Q: What does ML-PBEsol + SOC give for DyAlCo₂SiPt₂C in Cmcm?
A: The electrical resistivity at 300 K is 47 μΩ·cm.

Q: What does ML-r2SCAN give for NdTiB₄ in P6/mmm?
A: The electrical resistivity at 300 K is 12 μΩ·cm.

Q: What does ML-r2SCAN give for BaNi₂P₂ in I4/mmm?
A: The electrical resistivity at 300 K is 33 μΩ·cm.

Q: What does ML-PBEsol + SOC give for NaFe₆Te₂P₂ in P-31m?
A: The electrical resistivity at 300 K is 110 μΩ·cm.